{"compound": "ScHf5Pd3", "space_group": "Pmn21, No. 31", "method": "ML-r2SCAN, from the Fermi surface", "mean plasma frequency [eV]": 2.27}
{"compound": "MnCr3In4O12", "space_group": "P-1", "method": "ML-r2SCAN+U", "remark": "without LO-TO splitting", "ω_max(Γ) [cm-1]": 683}